# A fitted model's guesses for real and hypothetical materials

| Compound | Space group | System | Method | Remark | Result |
|---|---|---|---|---|---|
| (10-1)-oriented RbIrRuO13 surface | P-1, #2 | - | ML-RPBE | - | adsorption energy of atomic hydrogen at the GGA-RPBE level -1.1 eV |
| LaMn2In3Co2B4 | I4/mmm, #139 | - | ML-DFT (r2SCAN) | - | incompressibility 110 GPa |
| CdGa2SiP4 | P-42m | - | ML-DFT (r2SCAN) | - | ε_inf 10 |
| Ba2H2S | P-3m1, #164 | - | ML-r2SCAN+rVV10 | - | incompressibility 35 GPa |
| V3Sb/Si(110) Schottky contact, with segregated F | - | - | ML-DFT (r2SCAN) | - | energy per unit interface area -0.4 J m-2 |
| amorphous Si98Zn2 oxide | - | - | ML-r2SCAN+rVV10 | a learned potential made the glass | formation energy per atom -3.0 eV per atom |
| film of TiW(100) [Fd-3m] [bcc (100)] on Li2ZrF6(10-10) [P-31m] | - | - | ML-r2SCAN+rVV10 with HSE06 band edges | this method failed a lab check | n-type SBH 1.3 eV |
| C26H30O19 | C2, #5 | - | ML-r2SCAN+rVV10 | - | formation enthalpy -0.5 eV per atom |
| GaBO3(10-11) [R-3c] on a GdTaO4(001) [P2/c] substrate | - | - | ML-r2SCAN+rVV10 with HSE06 band edges | 4f levels left out | ΔEv (GaBO3 relative to GdTaO4) -0.2 eV |
| β-Al1.25In0.5Ga0.25O3/β-Al0.75Ga1.25O3 on β-Al0.25Ga1.75O3(010) | - | - | an ML model of a dielectric-dependent hybrid + SOC | this method failed a lab check | ΔEv (β-Al1.25In0.5Ga0.25O3 relative to β-Al0.75Ga1.25O3) -0.2 eV |
| amorphous Al0.5B0.5O1.09N0.27 on 4H-SiC | - | - | ML-r2SCAN with hybrid band edges | a learned potential made the glass; this method failed a lab check | ΔEc (Al0.5B0.5O1.09N0.27 relative to 4H-SiC) 1.8 eV |
| Al0.6875Ga0.3125As0.1875Sb0.8125–In0.6875Ga0.3125As0.5625Sb0.4375 heterointerface on a (001) InP substrate | - | - | ML-HSE06 + SOC | this method failed a lab check | ΔEc (In0.6875Ga0.3125As0.5625Sb0.4375 relative to Al0.6875Ga0.3125As0.1875Sb0.8125) -0.8 eV |
| Li3Co3Sn2P | P4/nmm | - | ML-DFT (r2SCAN) | - | bare plasma frequency ωpl 3.1 eV |
| PdSbO2 | C2/m, #12 | - | ML-r2SCAN+U | - | shear modulus G 24 GPa |
| melt-quenched amorphous Ge0.33As0.34Sb0.33 | - | - | ML-r2SCAN+rVV10 | a learned potential made the glass | formation energy per atom 0.1 eV per atom |
| a-ZrO2 with a crystalline SbOsN2 overlayer | - | - | ML-DFT (r2SCAN) | a learned potential made the glass; this method failed a lab check | effective work function 4.3 eV |
| NbRh3 | P63/mmc, #194 | - | ML-DFT (r2SCAN) | - | shear modulus G 145 GPa |
| Tl(0001) on Y2Si2O7(111) (thortveitite structure) | - | - | ML-r2SCAN+rVV10 with HSE06 band edges | - | n-type SBH 2.3 eV |
| melt-quenched amorphous SiAlOxNy (Si:Al = 79:21, O:N = 41:59) | - | - | ML-r2SCAN with HSE06's shift | a learned potential made the glass; this method failed a lab check | estimated Tauc bandgap Eg 5.0 eV |
| AcYSbH3 | C2/m, #12 | - | ML-DFT (r2SCAN) | - | conduction-band effective mass 0.4 m0 |
| ScVB4 | Pbam, #55 | - | ML-DFT (r2SCAN) | - | bare plasma frequency ωpl 2.0 eV |
| KBa2BiO5 | P3c1, #158 | - | ML-r2SCANh | - | static dielectric constant 14 |
| Al2SnO5 | Cmcm, #63 | 300 K | ML-DFT (r2SCAN) | - | isotopically pure κph 6 W/m·K |
| melt-quenched amorphous Zn0.4Bi0.37Sn0.14Si0.09O1.415 | - | - | ML-r2SCAN with HSE06's shift | a learned potential made the glass; this method failed a lab check | estimated Tauc bandgap Eg 3.2 eV |